# Approximate values from a learned model for possibly hypothetical materials (not first-principles results)

compound	symmetry	method	vibrational free energy at 100 K [meV/atom]
Sr4Hf3ZrO12	P-1	ML-DFT (r2SCAN)	53.1